Surrogate-model predictions

With ML-estimated HSE06, we obtain for the Be_C-F_i pair in 4H-SiC [P63mc] a E_B (neutral) of 4.06 eV.
Calculations on a vacant Hf site paired with a N interstitial in monoclinic HfO2 with surrogate HSE06 yield a charge-neutral pair binding energy of 4.99 eV.